Estimates from a network trained on simulations for possibly hypothetical materials (not calculations):

Within ML-r²SCAN, SrWF5 (C2/c) is found to have a Tr(κL)/3 of the isotopically pure material at 300 K (BTE, r2SCAN functional) of 1.93 W/m-K.
orthorhombic HgCa3Se4 (Pmn2_1) (at T = 300 K) was studied in ML-r2SCAN+rVV10, where its κ_lat without phonon-isotope scattering equals 1.13 W/m-K.
Cs3As2F9 (P-3m1) (at 300 K) was studied in ML-r²SCAN, where its κ_lat without phonon-isotope scattering equals 0.59 W/m-K.
triclinic Ca2PbZrO6 (P-1) (at T = 300 K) was studied in ML-r²SCAN, where its κ_lat without phonon-isotope scattering equals 3.7 W/m-K.
monoclinic Na3Pr2YO6 (C2/c) (at T = 300 K) was studied in ML-r²SCAN, where its κ_lat without phonon-isotope scattering equals 2.83 W/m-K.
Within ML-r2SCAN+U, monoclinic Ba4PuTiTlF14 (P2/m) (at T = 300 K) is found to have a κ_lat without phonon-isotope scattering of 0.88 W/m-K.
rhombohedral BRhO3 (R3c) (temperature: 300) was studied in ML-r²SCAN, where its Tr(κL)/3 of the isotopically pure material at 300 K (BTE, r2SCAN functional) equals 51 W/m-K.
Within ML-r2SCAN+U, rhombohedral Ga2Mo3O12 (gallium molybdate) (R-3c) (at T = 300 K) is found to have a κ_lat without phonon-isotope scattering of 1.64 W/m-K.
Within ML-r²SCAN, rhombohedral FeAl(BO3)2 (R-3) (temperature: 300) is found to have a Tr(κL)/3 of the isotopically pure material at 300 K (BTE, r2SCAN functional) of 21.4 W/m-K.
Within ML-r²SCAN, monoclinic Ba4HfB3N7 (Cm) (at T = 300 K) is found to have a κ_lat without phonon-isotope scattering of 1.54 W/m-K.
AgPdCl3 (P31c) (at 300 K) was studied in ML-r²SCAN, where its κ_lat without phonon-isotope scattering equals 0.51 W/m-K.
NaYTeO (P21/m) (at 300 K) was studied in ML-r2SCAN+rVV10, where its κ_lat without phonon-isotope scattering equals 3.24 W/m-K.
Within ML-r²SCAN, tetragonal Mg(BF4)2 (magnesium tetrafluoroborate) (P4/nnc) (at T = 300 K) is found to have a κ_lat without phonon-isotope scattering of 2.37 W/m-K.
triclinic C3H4LiN7S (P-1) (at T = 300 K) was studied in ML-r2SCAN+rVV10, where its κ_lat without phonon-isotope scattering equals 2.26 W/m-K.
orthorhombic CsDySb2Te5 (Pnma) (temperature: 300) was studied in ML-r²SCAN, where its Tr(κL)/3 of the isotopically pure material at 300 K (BTE, r2SCAN functional) equals 0.49 W/m-K.
Within ML-r2SCAN+U, BaAcCrO4 (I4mm) (at 300 K) is found to have a κ_lat without phonon-isotope scattering of 5.5 W/m-K.
hexagonal LiBaSb (P6_3/mmc) was studied in ML-r²SCAN, where its Tr(κL)/3 of the isotopically pure material at 300 K (BTE, r2SCAN functional) equals 3.4 W/m-K.
Within ML-r2SCAN+rVV10, rhombohedral Bi3AlSe6 (R3m) (at T = 300 K) is found to have a κ_lat without phonon-isotope scattering of 1.15 W/m-K.
Within ML-r²SCAN, CaMgAsF (P4/nmm) (at 300 K) is found to have a κ_lat without phonon-isotope scattering of 4.1 W/m-K.
Within ML-r²SCAN, monoclinic Ba2La2O5 (C2/m) (at T = 300 K) is found to have a κ_lat without phonon-isotope scattering of 3.12 W/m-K.
Within ML-r²SCAN, orthorhombic CaLu2CuO5 (Pnma) (at T = 300 K) is found to have a κ_lat without phonon-isotope scattering of 3.3 W/m-K.
Within ML-r2SCAN+rVV10, monoclinic Cu3Ga3Te4Se2 (C2) is found to have a Tr(κL)/3 of the isotopically pure material at 300 K (BTE, r2SCAN functional) of 8.1 W/m-K.
ScAlSe3 (Pm) was studied in ML-r²SCAN, where its Tr(κL)/3 of the isotopically pure material at 300 K (BTE, r2SCAN functional) equals 5.4 W/m-K.
ZrSnGe2O7 (P-4) (at 300 K) was studied in ML-r²SCAN, where its κ_lat without phonon-isotope scattering equals 1.52 W/m-K.
Within ML-r2SCAN+rVV10, tetragonal Ag2SnGe3S6 (P-4m2) (at T = 300 K) is found to have a κ_lat without phonon-isotope scattering of 0.86 W/m-K.
Within ML-r2SCAN+rVV10, orthorhombic K3InSb2 (Immm) (temperature: 300) is found to have a Tr(κL)/3 of the isotopically pure material at 300 K (BTE, r2SCAN functional) of 0.65 W/m-K.
Within ML-r²SCAN, monoclinic GdHf6NbO16 (C2/c) (temperature: 300) is found to have a Tr(κL)/3 of the isotopically pure material at 300 K (BTE, r2SCAN functional) of 3.6 W/m-K.
Within ML-r²SCAN, NdGaO3 (Pnma) (at 300 K) is found to have a κ_lat without phonon-isotope scattering of 6.4 W/m-K.
trigonal SrGeSeO6 (P312) (at T = 300 K) was studied in ML-r²SCAN, where its κ_lat without phonon-isotope scattering equals 11.0 W/m-K.
Within ML-r2SCAN+rVV10, monoclinic TlAlSe3 (Cc) is found to have a Tr(κL)/3 of the isotopically pure material at 300 K (BTE, r2SCAN functional) of 0.51 W/m-K.
Within ML-r²SCAN, Y(OH)S (P21/m) (at 300 K) is found to have a κ_lat without phonon-isotope scattering of 6.3 W/m-K.
Within ML-r²SCAN, hexagonal WTe2 (tungsten telluride) (P6_3/mmc) (at T = 300 K) is found to have a κ_lat without phonon-isotope scattering of 18.0 W/m-K.